ML-r²SCAN+rVV10 gives InSiPS in P3m1 (at 300 K) a CV per unit volume of 1.5 MJ/(m³ K). ML-r2SCAN predicts that Sr4CaF10 in I4/m (at 300 K) has a CV per unit volume of 2.4 MJ/(m³ K). ML-r²SCAN+rVV10 predicts that Mg₂Cu₄SnBi₂Te₆Pt in Cm (at 300 K) has a CV per unit volume of 1.5 MJ/(m³ K). ML-r2SCAN gives Hg₃Al₂Se₆ in R3 (at 300 K) a CV per unit volume of 1.4 MJ/(m³ K).